To the reader: each result here is what a machine-learned model estimates the named functional would give, not a calculation or measurement. Some random noise has been added.

The ML-estimated HSE06 value of the binding energy (isolated defects minus complex) for neutral pair from neutral constituents for Al on Si's site next to interstitial Al in zinc-blende SiGe (F-43m, an ordered alloy) is 1.52 eV.
This section concerns an interstitial Zr atom held at the vacancy-dopant cluster Al4V in silicon (remark: all defects neutral), whose interstitial trapping energy in ML-estimated HSE06 is 1.55 eV.
ML-estimated HSE06 predicts the attachment energy (one extra neutral interstitial joining a neutral cluster, positive if bound) for the defect in diamond-cubic germanium made by adding Cr at an interstitial site to a dopant-vacancy complex of composition S2V to be about 2.7 eV.
The ML-estimated r2SCAN+rVV10 number for the relaxed separation work of orthorhombic perovskite-structured LaScO3 (100) covered first with C at 5.5 atoms per nm² and then with AgMg (110) (remark: this method failed a lab check: a work of adhesion's change between two substrates) is 1.07 J/m².
Going by ML-estimated r2SCAN, the interface segregation energy (referenced to the dopant inside the semiconductor, negative if the best interface site attracts it) for one Fe atom in an interstitial position at the buried interface of LaCu2-covered Si (111) (remark: an idealized interface) should be -1.92 eV.
Based on ML-estimated r2SCAN, the film-substrate work of separation (including relaxation, with the impurity remaining on the surface where it is more stable) for the Sn (100)-on-β-YF3-structured YF3 (001) interface carrying N at a coverage of 3/4 ML (remark: not checked against measurements) is estimated at about 0.1 J/m².
Evaluating the relaxed film-substrate work of separation for Pt (111)/scheelite-structured SrMoO4 (001) with an amount of H equivalent to 0.92 ML between film and substrate (remark: this method failed a lab check: a work of adhesion's change between two substrates) with ML-estimated r2SCAN+rVV10 gives 0.3 J/m².
In ML-estimated r2SCAN, the segregation energy per atom (most stable interface position minus a position inside the semiconductor) associated with N on the Si sublattice at the Si (111) face beneath a layer of Cr (remark: an idealized interface) is -1.8 eV.
